# Approximate values from a learned model for materials that may not exist (not simulated directly)

We ran ML-r²SCAN+rVV10 on Sc2MoPd2Pt in P-3 and found that its E_f is -0.7 eV per atom.

We ran ML-PBEsol on SrLaAs in I4/mmm and found that its E_f is -1.0 eV per atom.

When BaSrOTe in P-1 is calculated with ML-r²SCAN+rVV10, the E_f is -2.5 eV per atom.

We ran ML-r2SCAN on NiCo2Se4 in C2/m and found that its E_f is -0.3 eV per atom.

When W4Se9S3 in P21/c is calculated with ML-r2SCAN, the E_f is -0.5 eV per atom.

When Zr3Rh2Ga in P4/mmm is calculated with ML-r2SCAN, the E_f is -0.7 eV per atom.

When Au6GaGe in P4/mmm is calculated with ML-r2SCAN, the E_f is 0.1 eV per atom.

We ran ML-r2SCAN on Cu2Sn2GePd3 in P-421m and found that its E_f is -0.3 eV per atom.

We ran ML-r²SCAN+rVV10 on BaAu2Rh in P4122 and found that its E_f is -0.4 eV per atom.

When Sr2Ir in Ibam is calculated with ML-r2SCAN, the E_f is -0.1 eV per atom.

We ran ML-r²SCAN+rVV10 on ScSb3Se6 in Pmn21 and found that its E_f is -0.7 eV per atom.

When La2YTa2SbO12 in C2/c is calculated with ML-HSEsol, the E_f is -3.1 eV per atom.